Estimates for ideal, clean interfaces

{"formula": "TaO₂(110) deposited on Nb₅Te₄(110)", "xc": "estimated r²SCAN+rVV10", "ideal work of separation [J/m^2]": 0.7}
{"formula": "Pm-3m TbZn(111) on P42/nmc HgI2(001)", "xc": "estimated r²SCAN+rVV10", "remark": "this method failed a lab check: work of separation", "ideal work of separation [J/m^2]": 2.6}
{"formula": "ThOS(001) deposited on SnO(001)", "xc": "estimated r²SCAN+rVV10", "ideal work of separation [J/m^2]": 0.7}
{"formula": "film of Hf(0001) on V-terminated V₃Si(111)", "xc": "estimated r²SCAN+rVV10", "remark": "this method has passed no lab check, and failed one on pairs that react", "ideal work of separation [J/m^2]": 4.1}
{"formula": "Cmcm HfSi2(001) on R-3c Fe2O3(01-12)", "xc": "estimated r²SCAN+rVV10", "remark": "this method failed a lab check: work of separation", "ideal work of separation [J/m^2]": 2.1}
{"formula": "As(0001) deposited on hexagonal ZnS(0001)A", "xc": "estimated r²SCAN+rVV10", "remark": "this method failed a lab check: work of separation", "ideal work of separation [J/m^2]": 0.3}
{"formula": "Ta₂Se(001) deposited on LuIr₂(100)", "xc": "estimated r²SCAN+rVV10", "ideal work of separation [J/m^2]": 1.6}
{"formula": "Hf(101̄1) deposited on Li₂PdO₂(001)", "xc": "estimated r²SCAN+rVV10", "remark": "this method failed a lab check: work of separation", "ideal work of separation [J/m^2]": 4}